junction between β-Al<sub>0.5</sub>In<sub>0.5</sub>GaO<sub>3</sub> and β-(Al<sub>0.375</sub>Ga<sub>0.625</sub>)<sub>2</sub>O<sub>3</sub> grown on β-Ga<sub>2</sub>O<sub>3</sub>(001) by an ML model of a dielectric-dependent hybrid+SOC (remark: this method failed a lab check) -> hole barrier from the first layer into the second 0.28 eV
junction between AgNbO<sub>3</sub> and SrHf<sub>0.5</sub>Sn<sub>0.5</sub>O<sub>3</sub> grown on Ba<sub>0.5</sub>Ca<sub>0.5</sub>TiO<sub>3</sub>(001) by an ML model of a dielectric-dependent hybrid+SOC (remark: this method failed a lab check) -> hole barrier from the first layer into the second 1.52 eV